According to ML-r²SCAN, the (01$\bar{1}$2) face of NiTi$_{4}$V$_{7}$O$_{28}$ [R3] has a r2SCAN-calculated sulfur adsorption energy ΔE_S of 0.45 eV. At the ML-r²SCAN level, ordered Al$_{0.5}$Ga$_{0.5}$B$_{3}$N$_{4}$ [Pm] shows a low-frequency dielectric constant of 7.9. At the ML-r2SCAN+U level, Ca$_{8}$Mo$_{15}$SbO$_{32}$ [C2] shows a G-modulus of 29.6 GPa. According to ML-r²SCAN, La$_{8}$IrPd$_{2}$ [C2/m] has a ΔH$_{f}$ of -0.46 eV per atom.